ML-HSE06 predicts that the (001) surface of Sr3ScInSb4 (space group Pnnm) (from the bulk band edges) has an ionization energy of 3.65 eV.

ML-HSE06 predicts that the As2CoO6Ti(21-1) surface (space group C2/c, no. 15) (from the bulk band edges) has an ionization energy of 6.72 eV.

ML-r²SCAN+U predicts that the magnesium fluoride(101) surface (space group P42/mnm, no. 136) (from the bulk band edges) has an ionization energy of 9.49 eV.

ML-HSE06 predicts that the HgMgTe2(01-12) surface (space group R3m, no. 160) (from the bulk band edges) has an ionization energy of 5.73 eV.

ML-r²SCAN+rVV10 predicts that the GeMg2SeSr(110) surface (space group Ima2, no. 46) (from the bulk band edges) has an ionization energy of 3.10 eV.

ML-HSE06 gives the (230) surface of K3TaO4 (space group Pmn21) (from the bulk band edges) an ionization energy of 5.15 eV.

ML-r²SCAN+rVV10 gives the CuTe5Y3(310) surface (space group Cm, no. 8) (from the bulk band edges) an ionization energy of 4.88 eV.

ML-r2SCAN predicts that the Ga4O9Ra3(001) surface (space group P-1, no. 2) (from the bulk band edges) has an ionization energy of 5.28 eV.

ML-r²SCAN+rVV10 gives the In2Se5(110) surface (space group I4/m, no. 87) (from the bulk band edges) an ionization energy of 5.79 eV.

ML-r²SCAN+U predicts that the Ba2H2Mn3O16P4(10-1) surface (space group P21/c, no. 14) (from the bulk band edges) has an ionization energy of 5.61 eV.

ML-r2SCAN gives the BeMg3Se4(001) surface (space group I-42m, no. 121) (from the bulk band edges) an ionization energy of 6.76 eV.

ML-r2SCAN gives the As2H2KO8Sc(11-1) surface (space group C2/c, no. 15) (from the bulk band edges) an ionization energy of 7.41 eV.

ML-HSE06 gives the (114) surface of Sr4AuAsS2 (space group I4/mmm) (from the bulk band edges) an ionization energy of 3.71 eV.

ML-r2SCAN predicts that the NaS3Ta(001) surface (space group C2/c, no. 15) (from the bulk band edges) has an ionization energy of 6.04 eV.

ML-HSE06 gives the Ba3Nb2S9(110) surface (space group P21/c, no. 14) (from the bulk band edges) an ionization energy of 4.98 eV.

ML-r2SCAN predicts that the Be3MgO4(10-12) surface (space group P63mc, no. 186) (from the bulk band edges) has an ionization energy of 6.59 eV.

ML-HSE06 gives the In4Se8Sn(001) surface (space group P-4, no. 81) (from the bulk band edges) an ionization energy of 6.16 eV.

ML-r2SCAN gives the scandium oxyorthosilicate(001) surface (space group P21/c, no. 14) (from the bulk band edges) an ionization energy of 7.28 eV.

ML-HSE06 predicts that the CO4Ti(101) surface (space group I41/a, no. 88) (from the bulk band edges) has an ionization energy of 8.70 eV.

ML-r2SCAN predicts that the Cd3MgO4(110) surface (space group Pmn21, no. 31) (from the bulk band edges) has an ionization energy of 5.91 eV.

ML-HSE06 predicts that the (10-10) surface of VSiF7 (space group P-3) (from the bulk band edges) has an ionization energy of 9.95 eV.

ML-HSE06 gives the MoO6Sr3(21-34) surface (space group R-3, no. 148) (from the bulk band edges) an ionization energy of 5.57 eV.

ML-r2SCAN predicts that the Ba10CdS12Sr(131) surface (space group C2/m, no. 12) (from the bulk band edges) has an ionization energy of 4.56 eV.

ML-HSE06 predicts that the cesium tungstate(20-1) surface (space group C2, no. 5) (from the bulk band edges) has an ionization energy of 6.39 eV.